Approximate values from a learned model for real and hypothetical materials (not simulated directly):

At the ML-r2SCAN+U level, Na₂GaCo₃NiF₁₄ (space group Imma) shows a me* of 11.3 mₑ.

At the ML-r2SCAN+rVV10 level, SrH2Cl4 (space group Fddd) shows a me* of 0.47 mₑ.